1. orthorhombic La2GaTe (space group Cmcm, no. 63): ML-r2SCAN+rVV10 bulk modulus 56 GPa
2. monoclinic CaAl2O4 (space group C2, no. 5), (001) facet: ML-r2SCAN surface energy γ 1.42 J/m^2
3. tetragonal AlMo3O6 (space group P41, no. 76): ML-r2SCAN bulk modulus 195 GPa
4. orthorhombic InNO4 (space group Cmcm, no. 63), (112) facet: ML-r2SCAN ionisation energy 7.89 eV
5. orthorhombic MgSeO3 (space group Pnma, no. 62), fluorine substituting for oxygen: ML-HSE06 (remark: further charges may be stable) charge-state transition level (+1/0) referenced to the VBM 2.46 eV
6. orthorhombic LaHfO2N (space group Imma, no. 74): ML-r2SCAN effective mass of a hole (m*h) 0.82 mₑ
7. cubic La6YV9Fe3Rh16 (space group Fm-3m, no. 225), (110) facet: ML-r2SCAN work function φ 3.41 eV
8. KNbO3/SrHf0.75Sn0.25O3, strained to SrZrO3 (001): an ML model of a dielectric-dependent hybrid+SOC (remark: this method failed a lab check) barrier height for holes going from KNbO3 to SrHf0.75Sn0.25O3 0.83 eV
9. orthorhombic SrInSn3 (space group Pnma, no. 62), (011) facet: ML-r2SCAN surface energy γ 0.46 J/m^2
10. monoclinic Cu3AgTiTe4 (space group P21/m, no. 11): ML-r2SCAN+rVV10 effective mass of a hole (m*h) 0.54 mₑ
11. Pmc21 AlInN2(100) [wurtzite (11-20)] on P63mc CdS(11-20): ML-r2SCAN+rVV10 (remark: this method failed a lab check) work of separation per unit area 1.23 J/m^2
12. BL TaCoTe3: ML-r2SCAN+rVV10 (remark: this method failed a lab check) separation energy per unit area 0.339 J/m^2
13. C2/c Y2SiO5(20-1)/I4/mmm Ba2ZrO4(001) interface: ML-r2SCAN+rVV10 with HSE06 band edges barrier height for holes going from Y2SiO5 to Ba2ZrO4 -0.75 eV
14. monoclinic BaTa3Cl3 (space group P21/m, no. 11): ML-r2SCAN+rVV10 predicted electronic band gap 0.00 eV
15. R3m MoS2(0001) on Fm-3m LiF(100): ML-r2SCAN+rVV10 (remark: this method failed a lab check) work of separation per unit area 0.26 J/m^2
16. Ti2RhIrAs2 (space group Pm), C on As's site: ML-DD-RSH-CAM (remark: further charges may be stable) charge-state transition level (0/−1) referenced to the VBM 0.29 eV